Estimates, from a fitted model

Columns: ML-estimated lattice constant [ångströms]; ML-estimated bulk modulus K [GPa]; ML-estimated thermal conductivity k [W/(cm K)]; ML-estimated modulus of elasticity [gigapascals]
yttrium magnesium titanium oxide Y2MgTi2O3 (P6_3/mmc, no. 194): 3.86, 131, 0.052, 187
intermetallic Hf0.54Ti0.46Ni0.98Sn (F-43m, no. 216): 6.02, 129, 0.065, 175
Cs2Na2TiSe4 (P42/mcm): 8.4, 16.5, 0.0066, 19.5
TbAgSSe (Fm-3m, no. 225): 5.28, 61, 0.008, 66
zirconium tin oxide Zr0.92Sn0.08O2 (P4_2/mnm, no. 136): 4.62, 193, 0.08, 249
NaFe1.77V0.23PO12S2 (R-3c, no. 167): 9.0, 59, 0.032, 93
Ba4SiSb4 (P-43n, no. 218): 11.9, 31.1, 0.009, 43.1
Na2Zn2W3O9 (P63/m): 6.9, 124, 0.038, 152
intermetallic CaIn2Ag2 (I4/mmm, no. 139): 4.83, 58, 0.47, 47.9
intermetallic La2CdZn16 (R3m, no. 160): 9.5, 78, 0.24, 127
calcium platinum ruthenium hydride CaPtRuH4 (P2_13, no. 198): 7.0, 72, 0.028, 90
intermetallic V2In (P-3m1, no. 164): 3.55, 132, 0.13, 190
GaCsH8N4 (P4/n, no. 85): 8.3, 22.9, 0.017, 34.4
terbium rhodium carbide TbRh3C (Pm-3m, no. 221): 4.05, 194, 0.08, 181
intermetallic SrCu2Pd2 (I4/mmm, no. 139): 4.50, 91, 0.8, 96
cesium copper arsenide CsCuAs2 (P4_2/mmc, no. 131): 6.5, 27.3, 0.013, 34.4